Machine-learning estimates for real and hypothetical materials

ML-r2SCAN + SOC run on K2LaAsAuSeS4 (P-1) finished: spin splitting ΔEVB = 0.00 meV
ML-r²SCAN run on B15H15Br2Cu2N3O3 (P-1) finished: band gap Eg neglecting spin-orbit coupling (r2SCAN) = 1.55 eV
ML-r²SCAN run on Mn₂Y₂O₃S₂ (I4/mmm) finished: highest magnetic moment on any atom = 3.9 μ_B
ML-r²SCAN run on Sc₂SF₄ (R-3m) finished: electron DOS effective mass = 3.8 m₀
ML-r²SCAN run on Ho₂SrTe₃ (P6₃/mmc) (remark: probably metallic, and in good metals electrons carry most of the heat) finished: κ_min = 0.420 W/m·K
ML-r²SCAN run on CoMgSc₄ (F-43m) finished: longitudinal sound velocity = 5.23 km/s
ML-r²SCAN run on Al₄Li₃K₆H₂₁ (I-4) finished: 11 component of the elastic stiffness tensor in Voigt notation = 39 GPa
ML-r²SCAN run on ordered CuIn₀.₅Ga₁.₅ (P-62m) finished: CIELAB lightness = 92.4
ML-r²SCAN run on HgNi₂GeTeS₃ (Cm) finished: mass-specific isochoric heat capacity at 298 K = 0.297 kJ/(kg K)
ML-r²SCAN run on NbVPd2 (Immm) finished: optical reflectivity R at 550 nm = 59.4 %
ML-r2SCAN+rVV10 shifted to the HSE06 gap run on H₃O₉LaS₂ (P2₁/c) finished: optical constant n at 589 nm = 1.62
ML-r²SCAN run on RhIrInAl (P4mm) finished: energy of the lowest-lying plasmon = 18.1 eV